Predictions of a model fitted to DFT for possibly hypothetical materials.

crystal & space group & method & static dielectric constant \\
\hline
KNaTeO3·3H2O & P31c, no. 159 & ML-r2SCAN0 & 5.75 \\
P$_4$Sn$_3$ & P$\bar{4}$3m, No. 215 & ML-r²SCAN & 15.2 \\
GeNa$_4$S$_4$ & Immm, No. 71 & ML-r²SCAN & 7.7 \\
AlCsF$_9$LiTi & Fmm2, No. 42 & ML-r2SCAN and r2SCAN+rVV10 & 6.55 \\
Ga$_2$MnO$_8$W & Cmmm, No. 65 & ML-r2SCAN+U and HSE06 & 44.8 \\
NiO$_4$Se & Cmcm, No. 63 & ML-r2SCAN+U and HSE06 & 6.8 \\
As$_3$CuO$_{14}$PZn$_3$ & P6$_3$, No. 173 & ML-PBEsol+U & 10.4 \\
AgCsN$_2$O$_4$ & Fdd2, No. 43 & ML-r²SCAN & 6.36 \\
BeP$_4$Zn & P4$_1$, No. 76 & ML-r2SCANh & 9.1 \\
Cs$_2$HfO$_{12}$U$_3$ & R$\bar{3}$m, No. 166 & ML-r²SCAN & 17.1 \\
CaO$_3$Te & P$\bar{1}$, No. 2 & ML-r2SCAN+U and HSE06 & 9.3 \\
CaIn$_4$Mg$_7$O$_{30}$Si$_8$ & Ia$\bar{3}$d, No. 230 & ML-r²SCAN & 9.5 \\